P-62m Yb3Si5(10-10) on P63/mmc K3Sb(10-10), fit 2 by ML-r2SCAN+rVV10 with HSE06 band edges (remark: this method failed a lab check) -> electron barrier height 0.1 eV
Ca3Ga2As4 (C2/c), As self-interstitial (As_{i}) by ML-r2SCAN with HSE06 band edges (remark: further charges may be stable) -> (+/0) donor level above the valence band 0.1 eV
In0.1875Al0.8125As0.8125P0.1875/InGaAs (In fraction 0.5), coherently strained to (001)-oriented InP by ML-HSE06 + SOC (remark: this method failed a lab check) -> hole barrier from the first layer into the second layer -0.4 eV
Li25N5Cl6F4 (P4/nmm) by ML-DFT-HSE06 -> optical dielectric constant 3.2
GaAs/GaAs on In0.5625Ga0.4375As(001) by ML-HSE06 + SOC (remark: this method failed a lab check) -> hole barrier from the first layer into the second layer 0.0 eV
Mg3P2(100)/CaSO4(010) by ML-r2SCAN+rVV10 (remark: this method failed a lab check) -> work of separation (WoS) 0.5 J m⁻²
CdGe2Bi2IrO10 (P-1) by ML-DFT-r2SCAN (remark: without LO-TO splitting) -> highest Γ-point phonon frequency 802 cm-1
RbKNaH3 (P2_1/m) by ML-DFT-r2SCAN -> shear modulus of elasticity 9 GPa
CsB(OH)4 bilayer by ML-r2SCAN+rVV10 (remark: this method failed a lab check) -> reversible work of separation per unit interface area 0.47 J m⁻²
Y3Hf3Zr2Os8 (Pm-3m) by ML-DFT-PBEsol -> room-temperature resistivity 3.9 μΩ·cm
Fm-3m Al(110) on R-3m Sb2Te2Se(0001) by ML-r2SCAN+rVV10 (remark: this method failed a lab check) -> work of separation (WoS) 0.5 J m⁻²
C32H40N2O4 (P-1) by ML-r2SCAN+U (remark: without LO-TO splitting) -> highest Γ-point phonon frequency 3158 cm-1
amorphous As20Ge29Se33S18 by ML-DFT-HSE06 (remark: a learned potential made the glass) -> estimated gap without tail states 2.1 eV
Hf(0001) on KCl(110) (rock salt structure) by ML-r2SCAN+rVV10 with HSE06 band edges -> electron barrier height 1.5 eV
a-HfO2–SrO (84 mol% HfO2, 16 mol% SrO) by ML-r2SCAN+rVV10 (remark: a learned potential made the glass) -> Young's modulus E 127 GPa
Ga4Sb3As (I-42m), Sn on Sb's site by ML-r2SCAN+rVV10 with HSE06 band edges (remark: further charges may be stable) -> (0/-) acceptor level above the valence band 0.0 eV